Estimates only: a machine-learned model predicted what each named method would give, and no value below is a calculation or measurement. Some random noise has been added.

Estimated DFT (r2SCAN) puts the segregation energy (energy change on moving the dopant from inside the semiconductor to its most stable interface site) for the a-Al₀.₆Si₀.₄O₁.₇/Si (100) heterointerface hosting phosphorus substituting for Si (remark: an idealized interface; a learned potential made the glass) at -0.55 eV.
Next is the interface between Au (001) and TaC (001) containing 3.8 atoms of oxygen per square nanometre (remark: this method has passed no lab check, and failed one on pairs that react), where estimated r²SCAN+rVV10 puts the relaxed work of separation at about 1.0 J m⁻².
Estimated DFT (r2SCAN) interfacial segregation energy for the fluorine interstitial at the interface of Si (111) with an overlayer of TiCu₂Al (remark: an idealized interface): about -1.8 eV.
Within estimated DFT (r2SCAN), the work of separation (relaxed, with the impurity staying on whichever surface gives the lower energy) for the Ni (111)/corundum-structured Al₂O₃ (11-20) stack with hydrogen at 0.43 monolayer coverage between the layers (remark: not checked against measurements) comes to 0.5 J m⁻².
When substitutional lanthanum neighboring interstitial gold in diamond-cubic germanium (Fd-3m, No. 227) is treated with estimated hybrid DFT (HSE06), the binding energy (positive if they attract) (between neutral defects) is 1.8 eV.
The table lists the estimated r²SCAN+rVV10 interfacial work of separation for Sn (100)/Hf-terminated HfB₂ (0001) with an amount of sulfur equivalent to 1.30 ML between film and substrate (remark: this method has passed no lab check, and failed one on pairs that react) as 0.63 J m⁻².
With estimated hybrid DFT (HSE06), the binding energy (neutral pair from neutral constituents, positive if bound) for S in an interstitial position paired with Li in an interstitial position in Ge is about 0.7 eV.
Density functional theory with estimated DFT (r2SCAN) puts the segregation energy (negative when the best interface site is more stable than a site inside the semiconductor) for substitutional boron on the Si site at the Si (100) face beneath a layer of Hf₅Ga₃ (relaxed from COD 1523286) (remark: an idealized interface) at -1.9 eV.
The estimated DFT (r2SCAN) result for the interface segregation energy (lowest-energy interface site minus semiconductor bulk site) of the a-Al₂Ti₂O₇/Si (100) interface with the Sc_i defect (remark: an idealized interface; a learned potential made the glass) is about -3.3 eV.
For the binding energy (positive if they attract) (between neutral defects) for the P–Ru complex (P_N–Ru_i) in wurtzite gallium mononitride, the estimated hybrid DFT (HSE06) value is 1.5 eV.
What does estimated DFT (r2SCAN) give for the dopant segregation energy (best interface site relative to the semiconductor interior, negative if the interface is preferred) of zirconium at an interstitial site placed at the a-In₀.₈Nb₀.₂O₁.₇-on-Si (100) interface (remark: an idealized interface; a learned potential made the glass)? about -4.6 eV.
The value we adopt for the estimated r²SCAN+rVV10 separation energy per unit area (after relaxation, impurity kept on the side that minimizes the energy) of the Zn (0001)/rutile-structured TiO₂ (110) interface after the addition of an amount of sulfur equivalent to 2/3 ML (remark: this method failed a lab check: a work of adhesion's change between two substrates) is about 1.0 J m⁻².
Based on estimated DFT (r2SCAN), the film-substrate work of separation (including relaxation, with the impurity remaining on the surface where it is more stable) for TiN (001) in contact with Mo₅Si₃ (101) across an interface containing 1.3e15 atoms/cm² of chlorine (remark: not checked against measurements) is estimated at about 1.9 J m⁻².
In this work, the association energy (neutral pair from neutral constituents, energy released on pairing) for the palladium-hafnium pair (Pd_Si–Hf_i) in zincblende Si0.5Ge0.5 (long-range-ordered alloy) at the estimated hybrid DFT (HSE06) level is 2.3 eV.
